Learned estimates of DFT results for materials that may not exist (not first-principles results).

Cs6NaCr3Ag2I6Cl12 [C2/m] by ML-r2SCAN+U+rVV10 shifted to the HSE06 gap => direct absorption onset at α = 1 μm⁻¹ 2.14 eV
CaNiP2O7 [P21] by ML-r2SCAN shifted to the HSE06 gap => direct absorption onset at α = 1 μm⁻¹ 5.67 eV